Rough figures, taken from calculations and perturbed at random

formula; symmetry; system; theory; result
gallium nitride (GaN); -; germanium replacing gallium adjacent to magnesium replacing gallium; approximate hybrid DFT (HSE06); pairing energy (Ge_Ga[+1] + Mg_Ga[-1] -> (Ge_Ga–Mg_Ga)[0], positive if bound) 0.7 eV
polar orthorhombic hafnium oxide; Pca21; nitrogen replacing oxygen adjacent to yttrium replacing hafnium; approximate hybrid DFT (HSE06); pairing energy (N_O[-1] + Y_Hf[-1] -> (N_O–Y_Hf)[-2], positive if bound) -0.49 eV